Rough figures, taken from calculations and perturbed at random.

For the rhombohedral ScBO3 (10-14)/scheelite HfGeO4 (001) heterointerface, we find the approximate r²SCAN+rVV10 with HSE06 band edges conduction-band edge of ScBO3 above that of HfGeO4 to be about 0.21 eV.
The approximate hybrid DFT (HSE06) value of the energy change on moving the impurity from bulk silicon to the interface for Ga in place of Ge or Si at the interface of Si0.75Ge0.25 on Si(001) (1.69×10¹⁴ per cm²) (remark: the alloy is an ordered stand-in) is -0.1 eV.
With exchange and correlation described by approximate hybrid DFT (HSE06), the pair binding energy (neutral pair from neutral constituents, > 0 is attractive) for P on N's site next to a vacancy of Ga in wurtzite GaN (P63mc) (remark: P_N–v_Ga(0) can rearrange into a lower defect; P_N–v_Ga can rearrange into a lower defect) is 2.32 eV.
The approximate DFT (r2SCAN) value of the activation energy for diffusion for diffusion of the Zr_Ni-V_Ni complex in Ni is 2.02 eV.
Using approximate DFT (r2SCAN), we find that the unrelaxed W_sep for MoZr on amorphous Al2O3 (remark: a learned potential made the glass) is 2.8 J/m^2.
The entry for substitutional La on the Zr site adjacent to substitutional N on the O site in ZrSiO4 (I4_1/amd, No. 141) (remark: La_Zr–N_O(+5) may not be converged; the host may rearrange around La_Zr–N_O(+5); N_O(+5) can rearrange into a lower defect; N_O(+5) may not be converged; the host may rearrange around N_O(+5)) records the approximate hybrid DFT (HSE06) pair binding energy (La_Zr[0] + N_O[+5] ⇌ (La_Zr–N_O)[+5], > 0 is attractive) as about 1.13 eV.
We report the approximate DFT (r2SCAN) segregation energy E_seg from the Si0.5Ge0.5 interior for Sb substituting for Ge or Si at the Si0.5Ge0.5/Si(001) heterointerface (areal density 0.84 × 10¹⁴ cm⁻²) (remark: the alloy is an ordered stand-in) as about 0.0 eV.
For a system consisting of Ge on (110) Si with Sn substitution for either Ge or Si at the interface (areal density 0.8 × 10¹⁴ cm⁻²), the approximate DFT (r2SCAN) energy change on moving the impurity from bulk germanium to the interface is about -0.03 eV.
For reference, the approximate DFT (r2SCAN) E(0/-1) - E_VBM for substitutional Al on the Hf site adjacent to substitutional Nb on the Hf site in monoclinic HfO2 is 3.2 eV.
As for substitutional N on the O site adjacent to an O vacancy in argutite (GeO2) (remark: N_O–v_O(+4) may not be converged), the metastable E(+4/+3) - E_VBM with approximate hybrid DFT (HSE06) comes out at -0.05 eV.
[approximate HSE06 (Ansatz, on a learned potential's structure, coarse mesh)] The mean segregation energy ΔE_seg per point defect for the Rh Σ19(331) GB with N_i at site 1 is -1.17 eV.
Here the energy barrier for migration along [0 0 1] for interstitial Cu (Cu_i) diffusion in rutile TiO2 (charge state +2, unpaired electrons: 1) is given by approximate DFT (r2SCAN) as 0.25 eV.
Applied to diffusion of the Au_Pt-V_Pt complex in Pt, approximate DFT (r2SCAN) gives the vacancy formation energy as about 0.64 eV.
The table lists the approximate DFT (r2SCAN) E(+1/-1) - E_VBM for substitutional Na on the Zn site adjacent to an O vacancy in ZnO as 1.15 eV.
Applied to substitutional Fe on the Ga site adjacent to substitutional Sn on the Ga site in GaN, approximate hybrid DFT (HSE06) gives the pair binding energy (neutral pair from neutral constituents, > 0 is attractive) as about 0.93 eV.
System: the In0.5Al0.5P/In0.5Ga0.5P(001) heterojunction; functional: approximate hybrid DFT (HSE06); conduction-band edge of In0.5Al0.5P above that of In0.5Ga0.5P: about 0.46 eV.
